Machine-learning estimates.

## Cu(111)–ML MoSe2 interface
ML-r²SCAN+rVV10 with HSE06 band edges results
remark: this method failed a lab check
electron barrier height: 0.6 eV

## Tl(10-10)–ML WS2 interface
ML-r²SCAN+rVV10 with HSE06 band edges results
remark: this method failed a lab check
electron barrier height: 0.3 eV

## monolayer SnSe2 on IrO2(110)
ML-r²SCAN+rVV10 with HSE06 band edges results
remark: this method failed a lab check
electron barrier height: 0.5 eV

## monolayer GeS on Sb(01-12)
ML-r²SCAN+rVV10 with HSE06 band edges results
remark: this method failed a lab check
electron barrier height: 1.1 eV

## RuAl(110)–ML ZrS3 interface
ML-r²SCAN+rVV10 with HSE06 band edges results
remark: this method failed a lab check
electron barrier height: 0.2 eV

## ZrSiSe–ML HfS2 interface
ML-r²SCAN+rVV10 with HSE06 band edges results
remark: this method failed a lab check
electron barrier height: 0.3 eV

## Ni(100)–ML MoSSe (S side down) interface
ML-r²SCAN+rVV10 with HSE06 band edges results
remark: this method failed a lab check
electron barrier height: 0.7 eV

## Tl(0001)–ML ZrNCl interface
ML-r²SCAN+rVV10 with HSE06 band edges results
remark: this method failed a lab check
electron barrier height: 0.1 eV